* tetragonal Mg2Pt9Mn [P4/mmm, No. 123]: ML-r²SCAN plasmonic quality −ε1/ε2 at 633 nm 0.3
* orthorhombic Na5ScFe6 [Immm, No. 71]: ML-r²SCAN interband ε2 (0.75 eV) 27
* tetragonal Nb2Co2AlSb [I-42d, No. 122]: ML-r2SCAN+rVV10 Poisson ratio 0.27
* Ca3BiSe2 [Immm]: ML-r2SCAN+rVV10 permittivity at 633 nm (ε2) 1